Machine-learning estimates, not calculations

With estimated r²SCAN+rVV10, we obtain for R-3m Sr3V2O8(01-15) on I4/mcm AgAuF4(100) a work of separation of 0.7 J/m2.
With estimated r²SCAN+rVV10, we obtain for YPd3(111) (Pm-3m) on top of Mg3NF3(100) (Pm-3m) (remark: this method failed a lab check: work of separation) a work of separation of 1.25 J/m2.
Calculations on ScRh3(110) (Pm-3m) on top of ZnSiAs2(100) (I-42d) with estimated r²SCAN+rVV10 (remark: this method failed a lab check: work of separation) yield a work of separation of 2.87 J/m2.
Calculations on NbSi2(0001) (P6222) on top of FeRh(110) (Pm-3m) with estimated r²SCAN+rVV10 yield a work of separation of 4.1 J/m2.
With estimated r²SCAN+rVV10, we obtain for rhombohedral perovskite-structured LaAlO3(10−10) covered by Pt(111) (remark: this method failed a lab check: a work of adhesion's change between two substrates) a work of separation of 1.12 J/m2.
Calculations on HoTl(111) (Pm-3m) on top of BaSi2O5(100) (Pnma) with estimated r²SCAN+rVV10 (remark: this method failed a lab check: work of separation) yield a work of separation of 1.1 J/m2.
With estimated r²SCAN+rVV10, we obtain for Fm-3m Ca(111) on R-3m La2GeI2(0001) (remark: this method failed a lab check: work of separation) a work of separation of 0.61 J/m2.
With estimated r²SCAN+rVV10, we obtain for P63/mmc Ti2GaC(0001) on Cmcm BaZnOS(011) (remark: this method failed a lab check: work of separation) a work of separation of 1.85 J/m2.
With estimated r²SCAN+rVV10, we obtain for LaPb3(100) (Pm-3m) on top of TaB2(10-12) (P6/mmm) a work of separation of 2.34 J/m2.
Calculations on TaGe2(0001) (P6222) on top of AlPO4(0001) (P3121) with estimated r²SCAN+rVV10 (remark: this method failed a lab check: work of separation) yield a work of separation of 1.82 J/m2.
With estimated r²SCAN+rVV10, we obtain for V5Si3(101) (I4/mcm) on top of Rh(111) (Fm-3m) a work of separation of 5.54 J/m2.
With estimated r²SCAN+rVV10, we obtain for YZn(111) (Pm-3m) on top of AlB2(0001) (P6/mmm) a work of separation of 3.49 J/m2.
With estimated r²SCAN+rVV10, we obtain for WP2(111) (Cmc21) on top of KHoS2(10-14) (R-3m) (remark: this method failed a lab check: work of separation) a work of separation of 1.04 J/m2.
With estimated r²SCAN+rVV10, we obtain for P3121 Te(10-10) on I4/mmm SnF4(001) a work of separation of 0.23 J/m2.
Calculations on Pmmn Cu3Al(100) on Pm-3m Ti3AlC(111) with estimated r²SCAN+rVV10 yield a work of separation of 3.57 J/m2.
With estimated r²SCAN+rVV10, we obtain for FePt(100) (P4/mmm) on top of SiSe2(100) (Ibam) (remark: this method failed a lab check: work of separation) a work of separation of 1.57 J/m2.
With estimated r²SCAN+rVV10, we obtain for P63/mmc TaS2(0001) on Cmcm YGe3(010) a work of separation of 2.67 J/m2.
With estimated r²SCAN+rVV10, we obtain for Pm-3m CoGa(110) on Cmc21 K2S3(110) (remark: this method failed a lab check: work of separation) a work of separation of 0.85 J/m2.
With estimated r²SCAN+rVV10, we obtain for Pnma IrSi(101) on I-42d CuInS2(101) (remark: this method failed a lab check: work of separation) a work of separation of 1.12 J/m2.
Calculations on anti-CdI2-structured Nb2C(01−12) covered by La(001) with estimated r²SCAN+rVV10 (remark: this method has passed no lab check, and failed one on pairs that react) yield a work of separation of 2.73 J/m2.
With estimated r²SCAN+rVV10, we obtain for LiZnN(110) (F-43m) on top of YPtSb(110) (F-43m) a work of separation of 1.58 J/m2.
Calculations on I4/mmm TiGa3(112) on Pm-3m ZrIr3(110) with estimated r²SCAN+rVV10 yield a work of separation of 4.45 J/m2.
With estimated r²SCAN+rVV10, we obtain for ScB2(0001) (P6/mmm) on top of CaMoO4(101) (I41/a) (remark: this method failed a lab check: work of separation) a work of separation of 2.76 J/m2.
With estimated r²SCAN+rVV10, we obtain for YGe(111) (Cmcm) on top of MoTe2(001) (P21/m) a work of separation of 0.78 J/m2.
With estimated r²SCAN+rVV10, we obtain for AuSn(10-10) (P63/mmc) on top of SrWO4(101) (I41/a) (remark: this method failed a lab check: work of separation) a work of separation of 0.48 J/m2.
With estimated r²SCAN+rVV10, we obtain for Pm-3m TiRu(100) on Pm-3m TbMg(100) a work of separation of 3.57 J/m2.
With estimated r²SCAN+rVV10, we obtain for PtGe(011) (Pnma) on top of Mg2PN3(100) (Cmc21) (remark: this method failed a lab check: work of separation) a work of separation of 1.25 J/m2.
Calculations on Si-ended W5Si3-structured W5Si3(110) covered by Fe(110) with estimated r²SCAN+rVV10 (remark: this method has passed no lab check, and failed one on pairs that react) yield a work of separation of 4.36 J/m2.
Calculations on Hf5Te4(100) (I4/m) on top of MoSi2(101) (I4/mmm) with estimated r²SCAN+rVV10 yield a work of separation of 1.44 J/m2.
Calculations on WSi2(101) (I4/mmm) on top of NdGa2(10-12) (P6/mmm) with estimated r²SCAN+rVV10 yield a work of separation of 2.59 J/m2.
Calculations on ZrRu(111) (Pm-3m) on top of ThCu2P2(0001) (P-3m1) with estimated r²SCAN+rVV10 (remark: this method failed a lab check: work of separation) yield a work of separation of 2.98 J/m2.
Calculations on TaMoN(001) (P4/nmm) on top of IrGe4(10-11) (P3121) with estimated r²SCAN+rVV10 yield a work of separation of 1.7 J/m2.